Surrogate-model predictions

- hexagonal Ta₂GaC(0001) on top of tetragonal SnO₂(100): ML-estimated r2SCAN+rVV10 (remark: this method failed a lab check: work of separation) work of separation 4.25 J/m²
- cubic C(111) on top of cubic LuNiSb(110): ML-estimated r2SCAN+rVV10 work of separation 3.38 J/m²
- monoclinic TaSe₃(102̄) on top of tetragonal FePd(101): ML-estimated r2SCAN+rVV10 work of separation 1.45 J/m²
- Fm-3m HoS(100) on I-42m Cu2CdSnTe4(001): ML-estimated r2SCAN+rVV10 (remark: this method failed a lab check: work of separation) work of separation 0.95 J/m²
- tetragonal Y₂BiO₂(001) on top of monoclinic TiO(201̄): ML-estimated r2SCAN+rVV10 work of separation 1.85 J/m²
- tetragonal ZrSiSe(001) on top of tetragonal Zr₂Ni(101): ML-estimated r2SCAN+rVV10 work of separation 1.81 J/m²
- Im-3m V(110) on Cmcm InI(010): ML-estimated r2SCAN+rVV10 (remark: this method failed a lab check: work of separation) work of separation 1.38 J/m²
- P-3m1 TiTe2(0001) on I41/amd YSi2(001): ML-estimated r2SCAN+rVV10 work of separation 0.45 J/m²
- hexagonal NbAu₂(112̄0) on top of rhombohedral NaYS₂(101̄4): ML-estimated r2SCAN+rVV10 (remark: this method failed a lab check: work of separation) work of separation 1.29 J/m²
- hexagonal Zr(0001) on top of hexagonal YCu₅(101̄0): ML-estimated r2SCAN+rVV10 work of separation 3.3 J/m²
- tetragonal CoGa₃(001) on top of cubic TiNiSn(110): ML-estimated r2SCAN+rVV10 (remark: this method failed a lab check: work of separation) work of separation 2.9 J/m²
- cubic KBr(100) on top of cubic CaF₂(111): ML-estimated r2SCAN+rVV10 work of separation 0.24 J/m²
- tetragonal In(101) on top of cubic ZrRu(100): ML-estimated r2SCAN+rVV10 work of separation 3.64 J/m²
- P-3m1 HfS2(0001) on I4122 CdAs2(100): ML-estimated r2SCAN+rVV10 work of separation 0.53 J/m²
- rhombohedral PdCoO₂(011̄2) on top of cubic ZnSe(110): ML-estimated r2SCAN+rVV10 (remark: this method failed a lab check: work of separation) work of separation 0.64 J/m²
- ζ-Fe2N-structured Mo₂C(111) with a Zn(0001) overlayer: ML-estimated r2SCAN+rVV10 (remark: this method has passed no lab check, and failed one on pairs that react) work of separation 2.63 J/m²